Estimates, from a fitted model

For each compound: ML-estimated Debye temperature θ_D [kelvin]; ML-estimated microhardness [GPa]
K4In23 | 152 1.13
Ba3Ta2CuO9 | 366 9.8
Sr0.34Ba0.66LaNiO4 | 363 7.1
NbSiNi2 | 297 7.4
AgSe2 | 186 1.24
LuRhCu4 | 299 5.8
TiP4 | 534 7.9
NdNi2B2 | 384 9.7
Zr5Sn2Al | 305 7.0
Ni6Cr6C | 481 8.1
La(FeCo)2 | 267 3.55
DyFe3.88Ni0.12Si2 | 429 8.4
Ni2.25Cu0.75Se3O10H2 | 359 4.02
Ga2Co | 411 5.7
Ca4Pb2O | 244 2.72
Si3Ni | 542 9.8
Dy3Al5O12 | 640 15.4
NbNiS5 | 306 4.31
Tm2Ag5GeB4O8 | 302 5.5
Sr2BiAs2 | 202 2.31
SrCa2Sb2 | 223 2.02
Cs1.66Rb0.34PdC2 (space group P-3m1) | 164 2.19
HfBe13 | 864 12.3
Ta5P0.39B2.61 | 449 25.5
Cs3Zn2SbO6 | 247 3.18
NdAl2O2 | 432 7.5
TbDyZrNbMo | 196 2.60
MnGa2Cl7.85Br0.15 | 175 1.03
Co0.92Ni0.08Ge (space group P213) | 420 7.9
Y0.15Bi1.85Se0.98S0.74Te1.22 (space group R-3m) | 169 0.95
Re0.32Rh0.68 | 452 4.31
VSnP | 349 4.45